# Learned estimates of DFT results for known or invented materials

LaAlTeO₆ (space group P3̄1c), absolute temperature 300 K
functional: ML-r²SCAN
anharmonic phonon linewidth as a percentage of phonon frequency (weighted by heat capacity): 1.10